Provenance: each value below was estimated by a machine-learned model emulating the named method, and none was calculated or measured. Some random noise has been added.

The ML-r²SCAN data give the relaxed work of separation (cost per unit area of detaching the film, with the impurity on the more favourable face) for a layer of Cu(111) on a substrate of TiN(001) (rock salt type) with 2.8e14 F atoms per square centimetre sandwiched between them (remark: not checked against measurements) as about 0.5 J m-2.
The short answer is that the ML-r2SCAN+rVV10 relaxed separation work (lower of the values for leaving the impurity on the film or on the substrate) for the Cd(0001)/B-terminated NbB$_{2}$(0001) (aluminium diboride type) junction incorporating 5.2e14 Al atoms per square centimetre (remark: this method has passed no lab check, and failed one on pairs that react) is 1.9 J m-2.
The ML-HSE06 result for the association energy (energy cost of separating the pair) for neutral defects of an interstitial C atom paired with Si at the N position in zinc-blende BN is 2.18 eV.
For an interface between Yb$_{3}$Ge$_{5}$ and Si(111) containing an interstitial Cu atom (remark: an idealized interface), the segregation energy at the ML-r²SCAN level of theory is -0.75 eV.
Checked the ML-HSE06 pairing energy (neutral defects, energy cost of separating the pair) for Co_Si-Cl_C in 3C-SiC (F-43m) and got about 3.5 eV.
The predicted relaxed interfacial work of separation for CoAl(110)/LiAlO$_{2}$(100) (γ-LiAlO2 type) with a sheet density of 3.1e14 Mn atoms per cm² between film and substrate (remark: not checked against measurements), using ML-r²SCAN, is 0.5 J m-2.
Next is a Ni(i)-Fe(i) pair in 3C-SiC (No. 216), where ML-HSE06 puts the association energy for neutral pair from neutral constituents (> 0 is attractive) at 1.8 eV.
ML-HSE06 predicts the defect-pair binding energy (all species neutral, positive for attraction) for the 1NN complex of the Ru_W substitutional defect with a single C atom replacing S in ML WS$_{2}$ to be 1.1 eV.
The ML-r²SCAN result for the interfacial segregation energy (energy at the preferred interface site, taking the semiconductor interior as zero) of one Ag atom in an interstitial position at the interface that Ge(110) forms with TiSi$_{2}$ (remark: an idealized interface) is about -2.46 eV.
Method: ML-HSE06; property: E_bind (energy cost of separating the pair) for neutral pair from neutral constituents; structure: a pair made of the Ag interstitial and Br at the Si position in zinc-blende SiGe (long-range-ordered alloy); value: 1.9 eV.
In this work, the separation energy per unit area (after relaxation, impurity kept on the side that minimizes the energy) for ZnO(10-10) (wurtzite type) covered first with Si at an areal density of 12.7 nm^-2 and then with Bi(0001) (remark: not checked against measurements) at the ML-r²SCAN level is 0.71 J m-2.
Going by ML-HSE06, the binding energy (positive if they attract) (between neutral defects) for V_Ge-Nb_i in zinc-blende Si0.5Ge0.5 (F-43m, ordered alloy) should be 2.37 eV.
The ML-HSE06 prediction for the total binding energy of a complex of one vacancy and three Ge and one In on adjoining lattice sites in diamond cubic Si (Fd-3m) (remark: all defects neutral) is about 3.4 eV.
Within the ML-HSE06 approximation, the capture energy (drop in energy on adding one neutral interstitial to the neutral cluster) for Si-I containing one Mo atom in an interstitial position attached to a vacancy decorated with two P on adjacent substitutional sites takes the value 2.8 eV.
Within ML-r²SCAN, the solute segregation energy (energy with the dopant at its preferred interface site less that with it in the semiconductor) for Cr at an interstitial site at the interface between ZrSi and Si(110) (remark: an idealized interface) comes to about -2.19 eV.
ML-HSE06 predicts the binding energy (positive if they attract) (between neutral defects) for interstitial Pt next to interstitial Zn in alpha-quartz GeO2 (P3121) to be 1.51 eV.
The short answer is that the ML-r²SCAN minimum segregation energy (interface minus semiconductor interior, at the most favourable site) for Zn substituting for Si at the plane of contact between a-La$_{0.6}$Sc$_{0.4}$O$_{1.5}$ and SiGe(001) (remark: an idealized interface; a learned potential made the glass) is about -0.5 eV.
